Surrogate-model predictions

surrogate r²SCAN+rVV10 gives Pm-3m NiAl(110) on I4/mcm KInTe2(110) (remark: this method failed a lab check: work of separation) a work of separation of 0.9 J/m².
surrogate r²SCAN+rVV10 gives a film of Imm2 SrSi6N8(010) on P63/mmc MnTe(10-12) a work of separation of 1.2 J/m².
surrogate r²SCAN+rVV10 gives Fm-3m Au(110) on Ibam SiSe2(010) (remark: this method failed a lab check: work of separation) a work of separation of 0.6 J/m².
surrogate r²SCAN+rVV10 gives a film of C2/m NbTe2(10-1) on I41/a CaMoO4(001) (remark: this method failed a lab check: work of separation) a work of separation of 0.3 J/m².
surrogate r²SCAN+rVV10 predicts that a film of I41/amd Sn(100) on P63/mmc InGaO3(0001) (remark: this method failed a lab check: work of separation) has a work of separation of 0.7 J/m².
surrogate r²SCAN+rVV10 predicts that a film of Fm-3m LaBi(100) on R-3m LiRhO2(10-14) (remark: this method failed a lab check: work of separation) has a work of separation of 1.7 J/m².
surrogate r²SCAN+rVV10 predicts that a film of Pm-3m LiTl(100) on P63/m Nb3S4(11-20) has a work of separation of 1.4 J/m².
surrogate r²SCAN+rVV10 predicts that a film of Pnma LaAsTe(001) on P-4m2 Ga2AsP(100) [zincblende (110)] has a work of separation of 0.6 J/m².
surrogate r²SCAN+rVV10 gives Pm-3m NbRh3(110) on Pbcn W2C(010) a work of separation of 5.1 J/m².
surrogate r²SCAN+rVV10 gives a film of P4/mmm Sr2Nb5O9(001) on Pnma Ru4Si3(001) a work of separation of 2 J/m².
surrogate r²SCAN+rVV10 predicts that a film of P6/mmm CoSn(10-10) on R-3m KDyS2(0001) (remark: this method failed a lab check: work of separation) has a work of separation of 0.3 J/m².
surrogate r²SCAN+rVV10 gives a film of Pm-3n Mo3Si(110) on P-6m2 MoC(11-20) a work of separation of 5 J/m².